Estimated by a model fitted to DFT

Within estimated r2SCAN+rVV10, CaSe(100) on a K2MgH4(001) substrate is found to have a work per unit area to separate the interface into two free surfaces of 0.54 J/m2.
Within estimated r2SCAN+rVV10, Fd-3m LaRu2(100) on P4/mmm FePt(100) is found to have a work per unit area to separate the interface into two free surfaces of 3.86 J/m2.
Within estimated r2SCAN+rVV10, Pnnm FeP2(001) on P42/mnm NiF2(110) is found to have a work per unit area to separate the interface into two free surfaces of 0.93 J/m2.
ZrSiSe(001) on a Bi2Al4O9(001) substrate was studied in estimated r2SCAN+rVV10 (remark: this method failed a lab check: work of separation), where its work per unit area to separate the interface into two free surfaces equals 0.28 J/m2.